Estimates for ideal, clean interfaces

estimated r2SCAN+rVV10 predicts that the rhombohedral NaYS2(0001)/tetragonal Ba2ZnN2(110) interface has an interfacial work of separation of 0.61 J/m^2.
estimated r2SCAN+rVV10 gives P63/mmc Ti2GaC(0001) on Fm-3m CeO2(110) (remark: this method failed a lab check: work of separation) an interfacial work of separation of 3.69 J/m^2.
estimated r2SCAN+rVV10 predicts that P42/nmc HfO2(001) on Fd-3m ZnCr2O4(100) has an interfacial work of separation of 2.12 J/m^2.
estimated r2SCAN+rVV10 gives the monoclinic CuAl(10-1)/hexagonal BaAgSb(10-12) interface (remark: this method failed a lab check: work of separation) an interfacial work of separation of 1.51 J/m^2.
estimated r2SCAN+rVV10 gives the rhombohedral RbLuSe2(0001)/tetragonal Ba2OTe(001) interface an interfacial work of separation of 0.15 J/m^2.
estimated r2SCAN+rVV10 predicts that the orthorhombic PbBr2(001)/tetragonal BaS3(101) interface has an interfacial work of separation of 0.5 J/m^2.
estimated r2SCAN+rVV10 gives the WC-type MoP(10-11)/orthorhombic VB(010) interface an interfacial work of separation of 5.02 J/m^2.
estimated r2SCAN+rVV10 gives the trigonal TiSe2(0001)/orthorhombic ZrTe5(010) interface an interfacial work of separation of 0.22 J/m^2.
estimated r2SCAN+rVV10 predicts that the L12 VIr3(100)/monoclinic Ga2O3(100) interface (remark: this method failed a lab check: work of separation) has an interfacial work of separation of 1.56 J/m^2.
estimated r2SCAN+rVV10 gives the orthorhombic PdGe(111)/tetragonal ZrO2(101) interface (remark: this method failed a lab check: work of separation) an interfacial work of separation of 0.97 J/m^2.
estimated r2SCAN+rVV10 predicts that Pna21 CdP2(010) on I-42d CuBS2(101) has an interfacial work of separation of 0.85 J/m^2.
estimated r2SCAN+rVV10 predicts that the hexagonal Mo2GaC(0001)/orthorhombic Cu2CdGeS4(110) interface (remark: this method failed a lab check: work of separation) has an interfacial work of separation of 2.75 J/m^2.
estimated r2SCAN+rVV10 gives the hexagonal TaB2(10-12)/cubic KBr(110) interface (remark: this method failed a lab check: work of separation) an interfacial work of separation of 1.01 J/m^2.
estimated r2SCAN+rVV10 predicts that P42/mnm RuO2(101) on Pnma Cs2S(101) (remark: this method failed a lab check: work of separation) has an interfacial work of separation of 0.58 J/m^2.
estimated r2SCAN+rVV10 gives the cubic ErSb(100)/cubic Nb3Al2C(100) interface an interfacial work of separation of 2.1 J/m^2.
estimated r2SCAN+rVV10 predicts that the rhombohedral PdCoO2(0001)/cubic Ti2C(111) interface has an interfacial work of separation of 6.69 J/m^2.